ML-r²SCAN predicts that ZrGe deposited on GaP(001) has an interfacial energy per unit area (γ$_{int}$) of 0.36 J/m².

ML-r²SCAN predicts that YAs deposited on 3C-SiC(001) has an interfacial energy per unit area (γ$_{int}$) of 2.39 J/m².